Compound  Functional  Remark  Schottky barrier Φn [eV]
Pb(100) contact to ML GaTe  ML-r2SCAN+rVV10 with HSE06 band edges  this method failed a lab check  0.49
CoSi₂(111) contact to ML GaSe  ML-r2SCAN+rVV10 with HSE06 band edges  this method failed a lab check  1.76
HfTe₂ contact to ML Sb₂Te₃  ML-r2SCAN+rVV10 with HSE06 band edges  this method failed a lab check  0.36
Ti₂CCl₂ contact to ML SnSe₂  ML-r2SCAN+rVV10 with HSE06 band edges  this method failed a lab check  0.20
monolayer arsenene on HfSiS  ML-r2SCAN+rVV10 with HSE06 band edges  this method failed a lab check  1.19
monolayer PtTe2 on Nb2CS2  ML-r2SCAN+rVV10 with HSE06 band edges  this method failed a lab check  1.02
Ta(110) contact to ML Sb₂Te₃  ML-r2SCAN+rVV10 with HSE06 band edges  this method failed a lab check  -0.10
Bi(011̄2) contact to ML MoTe₂  ML-r2SCAN+rVV10 with HSE06 band edges  this method failed a lab check  0.51
NiTe₂ contact to ML GaTe  ML-r2SCAN+rVV10 with HSE06 band edges  this method failed a lab check  0.92
Rh(111) contact to ML MoSe₂  ML-r2SCAN+rVV10 with HSE06 band edges  this method failed a lab check  0.92
AuIn₂(111) contact to ML GeSe  ML-r2SCAN+rVV10 with HSE06 band edges  this method failed a lab check  0.81
monolayer GaTe on VN(100)  ML-r2SCAN+rVV10 with HSE06 band edges  this method failed a lab check  0.41